{"formula": "BeCoCr4O8", "sg": "F-43m", "xc": "ML-r²SCAN+U and HSE06", "largest longitudinal d [pC/N]": 0}
{"formula": "Y3FeInS7", "sg": "P63", "xc": "ML-r²SCAN and HSE06", "largest longitudinal d [pC/N]": 9}
{"formula": "ZnHo6Si2Se14", "sg": "Pmm2, No. 25", "xc": "ML-DFT (r2SCAN)", "largest longitudinal d [pC/N]": 35}
{"formula": "TiN4O12", "sg": "C2, No. 5", "xc": "ML-DFT (r2SCAN)", "largest longitudinal d [pC/N]": 10}
{"formula": "AlCaSiN3", "sg": "P21, No. 4", "xc": "ML-DFT (r2SCAN)", "largest longitudinal d [pC/N]": 3}
{"formula": "CdTl2GeS4", "sg": "I-42m, No. 121", "xc": "ML-r²SCAN+rVV10 and r²SCAN", "largest longitudinal d [pC/N]": 15}
{"formula": "AgAl3P2Te2", "sg": "P-4m2", "xc": "ML-r²SCAN+rVV10 and r²SCAN", "largest longitudinal d [pC/N]": 1}
{"formula": "strontium zinc mercury sulfide (Sr2Zn3HgS6)", "sg": "Cm, No. 8", "xc": "ML-DFT (r2SCAN)", "largest longitudinal d [pC/N]": 11}
{"formula": "palladium uranium fluoride (Pd2UF6)", "sg": "P-62m, No. 189", "xc": "ML-DFT (r2SCAN)", "largest longitudinal d [pC/N]": 10}
{"formula": "CdP2Se6", "sg": "C2, No. 5", "xc": "ML-r²SCAN+rVV10 and r²SCAN", "largest longitudinal d [pC/N]": 6}
{"formula": "potassium sulfide (K2S3)", "sg": "Cmc21, No. 36", "xc": "ML-r²SCAN+rVV10 and r²SCAN", "largest longitudinal d [pC/N]": 5}
{"formula": "Hg2SO7Te", "sg": "P21, No. 4", "xc": "ML-DFT (r2SCAN)", "largest longitudinal d [pC/N]": 12}